## Rh$_2$Pt$_6$Sn [P4$_2$/mnm]
ML-r2SCAN meta-GGA results
reflectance (650 nm): 69 %